Machine-learning estimates, not calculations

ML-predicted r2SCAN+rVV10 run on F-43m BN(110) on C2/c LiTa3O8(110) finished: work of separation = 1.5 J/m²
ML-predicted r2SCAN+rVV10 run on Hf(0001) on Zr-ended ZrB2(0001) (aluminium diboride structure) (remark: this method has passed no lab check, and failed one on pairs that react) finished: work of separation = 3.91 J/m²
ML-predicted r2SCAN+rVV10 run on tetragonal Ni2B(101)/tetragonal BaTiO3(100) stack (remark: this method failed a lab check: work of separation) finished: work of separation = 1.84 J/m²
ML-predicted r2SCAN+rVV10 run on Fm-3m Ag(111) on I4/mmm Sr4As2O(101) (remark: this method failed a lab check: work of separation) finished: work of separation = 1.05 J/m²
ML-predicted r2SCAN+rVV10 run on Fm-3m Pd(111) on Fm-3m ThO2(111) (remark: this method failed a lab check: work of separation) finished: work of separation = 1.34 J/m²
ML-predicted r2SCAN+rVV10 run on Rh(111) in contact with Ti-terminated 211 MAX-structured Ti2SC(0001) (remark: this method has passed no lab check, and failed one on pairs that react) finished: work of separation = 5.84 J/m²
ML-predicted r2SCAN+rVV10 run on hexagonal MgB2(0001)/monoclinic ZrTe3(001) stack finished: work of separation = 0.81 J/m²
ML-predicted r2SCAN+rVV10 run on orthorhombic PbBi2S4(001)/tetragonal BaTiO3(110) stack finished: work of separation = 0.79 J/m²
ML-predicted r2SCAN+rVV10 run on orthorhombic SrSn(111)/L12 ScRh3(110) stack finished: work of separation = 2.87 J/m²
ML-predicted r2SCAN+rVV10 run on cubic LaSn3(100)/cubic Mo3Ga(110) stack finished: work of separation = 3.53 J/m²
ML-predicted r2SCAN+rVV10 run on trigonal SiO2(01-11)/cubic Ca3BiN(110) stack finished: work of separation = 2.15 J/m²
ML-predicted r2SCAN+rVV10 run on tetragonal Zr3Ge(100)/tetragonal YSi2(001) stack finished: work of separation = 3.28 J/m²